These calculated values have been blurred a little, so none is exact

[approximate HSE06] In0.5Ga0.5As, with In and Ga in alternate (001) planes (the real alloy is mostly random), one C atom in place of a host As atom with Zn occupying one Ga site as its nearest neighbour (remark: at or just beyond a band edge in HSE06): thermodynamic -1/-2 level above the valence band = 0.05 eV
[approximate HSE06] m-HfO2, nearest-neighbour configuration of C at a site normally held by O and one S atom in place of a host O atom (remark: a level of C_O–S_O may be missing): E(+2/+1) − E_VBM = 2.3 eV
[approximate HSE06] zinc-blende ZnS, single Zn vacancy directly beside the H_i defect (remark: the host may rearrange around v_Zn–H_i(+1)): ε(+1/-1) above the valence band maximum = 0.54 eV
[approximate HSE06] β-Si3N4, silicon atom occupying a nitrogen site: transition level above valence band (+1/-1) = 3.1 eV
[approximate HSE06] monoclinic ZrO2, first-neighbour pair formed by one Cl atom in place of a host O atom and the Sc-on-Zr substitution: transition level above valence band (+2/0) = 0.79 eV
[approximate HSE06] HfZrO4 (Pc), Si on Hf's site next to Ta on Hf's site, an ordered alloy (remark: some electrons of Si_Hf–Ta_Hf(-2) may be the host's own; some electrons of Si_Hf–Ta_Hf(-4) may be the host's own; Si_Hf–Ta_Hf(-4) may not be converged): thermodynamic charge transition level (-2/-4) from the valence band = 5.43 eV
[approximate HSE06] diamond (C), S substituting for C next to N substituting for C (remark: N_C–S_C(-1) has rearranged away from the named sites; N_C–S_C(-2) has rearranged away from the named sites; at or just beyond a band edge in HSE06): -1/-2 level relative to the VBM = 5.08 eV
[approximate HSE06] wurtzite AlN (P63mc), N vacancy beside a Zr atom occupying an Al site: thermodynamic 0/-1 level above the valence band = 4.14 eV
[approximate HSE06] rutile SnO2, first-neighbour pair formed by N substituting for O and an empty O lattice site (remark: N_O–v_O(+6) may not be converged; the host may rearrange around N_O–v_O(+6)): +6/+2 charge-state transition energy above the VBM = -0.07 eV
[approximate HSE06] zinc-blende InP (F-43m), phosphorus on the indium site next to substitutional selenium on the phosphorus sublattice: E(+2/+1) − E_VBM = 0.16 eV
[approximate HSE06] 2H-MoS2, substitutional Ta on the Mo site and the N-on-S substitution on neighbouring sites: ε(0/-1) − E_V = 0.33 eV
[approximate HSE06] quartz-type GeO2, yttrium in place of one germanium atom (remark: Y_Ge can rearrange into a lower defect; the host may rearrange around Y_Ge(+1)): transition level for +1/0 relative to the VBM = 0.68 eV
[approximate HSE06] hexagonal La2O3 (P-3m1), substitutional Sr on the La sublattice beside a N_O substitution (remark: the host may rearrange around N_O–Sr_La(+2)): location of ε(+3/+2) above the valence band edge = 1.87 eV
[approximate HSE06] zinc-blende SiGe (F-43m), missing Si atom, an ordered alloy: ε(-2/-3) referenced to the valence band edge = 0.93 eV
[approximate HSE06] bixbyite In2O3, nearest-neighbour configuration of one H atom in an interstitial position and C substituting for O (remark: the host may rearrange around C_O–H_i(+5); C_O–H_i(+5) may not be converged; the host may rearrange around C_O–H_i(+3)): transition level above valence band (+5/+3) = 2.13 eV
[approximate HSE06] h-BN (P63/mmc), missing nitrogen atom: thermodynamic charge transition level (+1/0) from the valence band = 2.98 eV